Estimated by a model fitted to DFT

Formula	Method	Remark	Result
film of tetragonal HfO<sub>2</sub> (100) on orthorhombic YBO<sub>3</sub> (100)	ML-r2SCAN+rVV10	-	work of separation per unit area 1.81 J/m^2
film of cubic Rh<sub>2</sub>P (110) on tetragonal CaGeN<sub>2</sub> (001)	ML-r2SCAN+rVV10	this method failed a lab check: work of separation	work of separation per unit area 2.23 J/m^2
film of rhombohedral NaN<sub>3</sub> (01-12) on HfO<sub>2</sub> (100) [Pca2<sub>1</sub>]	ML-r2SCAN+rVV10	-	work of separation per unit area 0.92 J/m^2
film of cubic YNi<sub>2</sub> (110) on tetragonal TiAl<sub>3</sub> (101)	ML-r2SCAN+rVV10	-	work of separation per unit area 3.97 J/m^2
Pm-3m HoHg(110) on P-6m2 TaN(11-20)	ML-r2SCAN+rVV10	-	work of separation per unit area 3.43 J/m^2
I4/mcm Mo5Si3(100) on C2/c Cu6Sn5(100)	ML-r2SCAN+rVV10	-	work of separation per unit area 3.23 J/m^2
film of cubic Mo<sub>3</sub>Al<sub>2</sub>C (100) on cubic RbCl (100)	ML-r2SCAN+rVV10	this method failed a lab check: work of separation	work of separation per unit area 0.66 J/m^2
film of tetragonal WSi<sub>2</sub> (110) on tetragonal OsAl<sub>2</sub> (001)	ML-r2SCAN+rVV10	this method failed a lab check: work of separation	work of separation per unit area 3.17 J/m^2
Nb(110) on Ti-ended CaTiO3(010) (orthorhombic perovskite structure)	ML-r2SCAN+rVV10	this method failed a lab check: a work of adhesion's change between two substrates	interface separation energy 2.52 J/m^2
Pm-3m PrMg(110) on P4/mmm MnPt(101)	ML-r2SCAN+rVV10	-	work of separation per unit area 2.76 J/m^2
I4/mmm Gd2BiO2(103) on I-4 Ni3P(110)	ML-r2SCAN+rVV10	-	work of separation per unit area 1.46 J/m^2
film of hexagonal Zr<sub>5</sub>Si<sub>3</sub> (0001) on hexagonal Ti<sub>2</sub>InN (0001)	ML-r2SCAN+rVV10	-	work of separation per unit area 4.14 J/m^2